Q: What does ML-r²SCANh give for Be2GeSnTe4 [I-4]?
A: The volumetric mass density is 5.3 g cm⁻³.

Q: What does ML-r²SCAN+U give for β-Mo8O23?
A: The m_h* (DOS) is 2.5 m0.

Task: estimate the ML-r²SCAN+rVV10 result for SbSBr [P21/c].
Answer: vib. free energy (200 K) -7 meV per atom

Q: What does ML-DFT-r2SCAN give for Mg2NTi4Tl [C2/m]?
A: The Im ε_inter at ħω = 0.75 eV is 37.

Q: What does ML-DFT-r2SCAN give for PbS4Sb2 [Pnma] (T/K = 300)?
A: The four-phonon scattering as a percentage of all scattering of heat-carrying phonons is 12.

Task: estimate the ML-DFT-r2SCAN result for Ca2Ga3Ru [R-3m].
Answer: magnetic moment 0.00 μ_B/atom

Task: estimate the ML-DFT-r2SCAN result for Sc10VCr6Ni2O4 [P-4m2].
Answer: magnetisation μ_0M 0.04 T

Q: What does ML-DFT-r2SCAN give for LaPdAgSn2 [I-4m2]?
A: The RMS Fermi velocity is 8 ×10⁵ m/s.